| Formula | Space group | System | Method | Remark | Result |
|---|---|---|---|---|---|
| lanthanum oxysulfate | C2/c, no. 15 | F(O) | ML-r²SCAN with HSE06 band edges | further charges may be stable | ε(0/-) − E_v 6.4 eV |
| trigonal HfSe2 (0001)/rhombohedral ZnGeO3 (0001) heterojunction | - | - | ML-r²SCAN+rVV10 with HSE06 band edges | - | VBO (film − the substrate) 1.1 eV |
| Tl2SiS3 | P-1, no. 2 | N(S) | ML-r²SCAN+rVV10 with HSE06 band edges | further charges may be stable | ε(0/-) − E_v 0.5 eV |
| face-centered cubic barium metal | - | dilute Cu dopant | ML-DFT-r2SCAN | - | dissolution energy from the elemental solute 0.8 eV |
| ordered Ge0.4Si0.6Se | P212121, no. 19 | - | ML-r²SCAN+rVV10 | - | hole effective mass m_p* 0.9 m0 |
| Se0.57Si0.22Sb0.14As0.07 glass | - | - | ML-DFT-r2SCAN | a learned potential made the glass | total dielectric constant (electronic + ionic) 10 |
| amorphous Si43Al42P15 oxide | - | - | ML-r²SCAN with HSE06's shift | a learned potential made the glass; this method failed a lab check | predicted band gap energy by the Tauc method 6.7 eV |
| GeV2I6 | P-31m, no. 162 | (2-1-12) face | ML-r²SCAN+rVV10 | - | E_vac − E_VBM 5.4 eV |
| CdS1−xSex (x = 0.75)/In0.0625Al0.9375As0.25Sb0.75 heterojunction on a (110) InP substrate | - | - | ML-HSE06 + spin-orbit coupling | this method failed a lab check | CBO (second layer − the first layer) 0.9 eV |
| Y0.5Bi0.5Al0.5Lu0.5O3/KTaxNb1−xO3 (x = 0.75) heterojunction on a (001) PrScO3 substrate | - | - | an ML model of a dielectric-dependent hybrid + spin-orbit coupling | this method failed a lab check | CBO (second layer − the first layer) -1.5 eV |
| BaHfSe3 | C2/c, no. 15 | - | ML-r²SCAN+rVV10 | - | predicted VBM–CBM gap 0.8 eV |
| amorphous Al85Fe15 oxide | - | - | ML-r²SCAN with HSE06's shift | a learned potential made the glass; this method failed a lab check | predicted band gap energy by the Tauc method 4.3 eV |
| ruthenium diantimonide | P21/c, no. 14 | W(Sb) | ML-r²SCAN with HSE06 band edges | further charges may be stable | ε(+/0) − E_v 0.3 eV |
| Sr3Th2Mg5Cd8In6Ga6 | P-3m1, no. 164 | - | ML-DFT-r2SCAN | - | bulk modulus B 52 GPa |
| Se0.86Ga0.11Sb0.03 glass | - | - | ML-r²SCAN+rVV10 | a learned potential made the glass | density ρ 4.4 g/cm^3 |
| orthorhombic TiSi (001)/trigonal Ge2Sb2Te5 (0001) interface | - | - | ML-r²SCAN+rVV10 with HSE06 band edges | this method failed a lab check | n-SBH -0.1 eV |
| La6MgGe2S14 | Cc | - | ML-r²SCAN and PBEsol+U | - | ε_inf 6.9 |
| face-centered cubic Pd (111) on a tetragonal Sr3Ti2O7 (001) substrate, lattice match 2 | - | - | ML-r²SCAN+rVV10 | this method failed a lab check | work of separation per unit area 1.1 J/m2 |
| SrZr4(AsO4)6 | R-3, no. 148 | Si(As), in the growth that favours it most | ML-r²SCAN with HSE06 band edges | further charges may be stable | formation energy for E_F in the middle of the band gap 0.7 eV |
| Ba2Y2CuPtO8 | Pnma | - | ML-DFT-HSE06 | - | predicted VBM–CBM gap 3.1 eV |
| hexagonal Nd (0001)/tetragonal Ba2SnO4 (001) interface | - | - | ML-r²SCAN+rVV10 with HSE06 band edges | this method failed a lab check; 4f levels left out | n-SBH 0.2 eV |
| NaVO(P2O7) | P21/c | - | ML-DFT-r2SCAN | - | predicted VBM–CBM gap 2.1 eV |
| Y3CoRuCu4Si6 | I4mm, no. 107 | (112) face | ML-DFT-r2SCAN | - | E_surf 1.5 J/m2 |
| H2MgSiSe4 | I-4, no. 82 | (112) face | ML-DFT-r2SCAN | - | E_surf 0.3 J/m2 |